Surrogate-model predictions for possibly hypothetical materials (not simulated directly)

| Crystal | Space group | Method | Mean linear thermal expansion at 300 K by r2SCAN [10⁻⁶/K] |
|---|---|---|---|
| Hf<sub>2</sub>Pd<sub>9</sub>Al intermetallic | P4/mmm, No. 123 | ML-r2SCAN, quasi-harmonic to first order | 10.7 |